Machine-learning estimates, not calculations

When Mn(i)(+1) in Ga2O3 (C2/m) (β-phase) is calculated with surrogate r2SCAN, the kinetic barrier to long-range diffusion is 0.34 eV.
When interstitial Li beside Si substituting for Zr in monoclinic ZrO2 is calculated with ML-predicted HSE06, the binding energy (positive if they attract) (Fermi level at mid-gap) is 0.8 eV.
When Pd in interstitial configuration in the +1 charge state in ZnTe (F-43m) (zinc-blende) is calculated with estimated HSE06, the long-range migration barrier is 0.28 eV.
When P in interstitial configuration carrying total charge +1 in Al2O3 (corundum) is calculated with ML-predicted r2SCAN, the rate-limiting migration barrier is 1.92 eV.
We ran ML-predicted HSE06 on a vacancy of C next to interstitial Cl in β-SiC (remark: shallow levels aren't counted) and found that its depth of the +1/0 level below the CBM is 0.38 eV.
When the V_F-Mn_i complex in cubic CaF2 is calculated with ML-HSE06, the neutral-state association energy is 1.17 eV.
We ran ML-HSE06 on a nearest-neighbor pair of interstitial chromium and silicon in place of one tungsten atom in 2H-WS2 (P63/mmc) and found that its defect-pair binding energy for Si_W(-1) + Cr_i(+2) → Si_W–Cr_i(+1) is 1.64 eV.
We ran surrogate HSE06 on a N atom occupying an O site next to substitutional Zr on the Sn sublattice in tetragonal SnO (remark: shallow levels aren't counted) and found that its location of ε(0/-1) above the valence band edge is 0.25 eV.
When Bi(i) in the +5 charge state in La2O3 (P-3m1) (hexagonal) is calculated with ML-estimated r2SCAN, the migration enthalpy is 1.8 eV.
When an interstitial H atom in the first coordination shell of the Mn-on-Hf substitution in o-HfO2 (Pca21) is calculated with estimated HSE06, the stabilization energy of the pair in Mn_Hf(-3) + H_i(+1) → Mn_Hf–H_i(-2) is 1.37 eV.
We ran ML-HSE06 on S on Ge's site next to interstitial Cr in diamond-cubic Ge (Fd-3m) (remark: shallow levels aren't counted) and found that its +2/+1 charge-state transition energy above the VBM is 0.13 eV.
When Cl on S's site next to interstitial Fe in 2H-MoS2 (P63/mmc) is calculated with estimated HSE06 (remark: shallow levels aren't counted), the energy of the +2/+1 transition above the valence band top is 0.27 eV.
We ran ML-HSE06 on a phosphorus atom occupying an oxygen site next to a sodium atom at an interstitial site in HfZrO4 (Pc) (an ordered alloy) (remark: shallow levels aren't counted) and found that its ε(+8/+6) − E_V is 1.21 eV.
We ran ML-predicted HSE06 on a complex of a Cl_i interstitial and a Cl_i interstitial in bixbyite Y2O3 (remark: shallow levels aren't counted) and found that its +2/+1 level relative to the VBM is 1.82 eV.
When a complex of La on the Ti sublattice and the V_O defect at nearest-neighbour separation in rutile TiO2 is calculated with ML-estimated HSE06, the binding energy (positive if they attract) (La_Ti(0) + v_O(+2) → La_Ti–v_O(+2)) is 0.38 eV.
When a complex of one S atom in place of a host Si atom and an interstitial Mn atom at nearest-neighbour separation in silicon is calculated with estimated HSE06 (remark: shallow levels aren't counted), the +2/+1 charge-state transition energy above the VBM is 0.12 eV.
We ran surrogate HSE06 on P on the Ga sublattice immediately neighbouring Sn substituting for Ga in zinc-blende GaAs (F-43m) and found that its energy lowering upon pairing, P_Ga(+2) + Sn_Ga(+1) → P_Ga–Sn_Ga(+3) is -0.57 eV.
We ran surrogate HSE06 on boron replacing an indium atom paired with interstitial arsenic in In0.5Ga0.5As, with In and Ga in alternate (001) planes (the real alloy is mostly random) and found that its neutral-state association energy is 0.83 eV.
We ran estimated HSE06 on In on the Al sublattice adjacent to a single Fe interstitial in wurtzite AlN (remark: shallow levels aren't counted) and found that its transition level above valence band (+1/0) is 3.36 eV.
When N on the Cu site paired with a Cu vacancy in fcc Cu is calculated with ML-estimated r2SCAN, the long-range migration barrier is 0.98 eV.
We ran ML-predicted HSE06 on a Zr_Zn substitution beside a Si atom occupying a Zn site in wurtzite ZnO and found that its binding energy (attraction positive) for Si_Zn(+2) + Zr_Zn(+2) → Si_Zn–Zr_Zn(+4) is -1.65 eV.
When an extra N atom between lattice sites with Mn at an interstitial site as its nearest neighbour in zircon-type HfSiO4 is calculated with ML-estimated HSE06, the binding energy of the complex formed via Mn_i(+2) + N_i(+1) → Mn_i–N_i(+3) is 0.62 eV.
When Sn_N bound to a nearest-neighbour N vacancy in TiN (rock-salt) is calculated with surrogate r2SCAN, the migration barrier is 3.93 eV.
We ran ML-predicted HSE06 on B on Si's site next to Ga on Si's site in zircon, ZrSiO4 (remark: shallow levels aren't counted) and found that its transition level above valence band (0/-1) is 1.36 eV.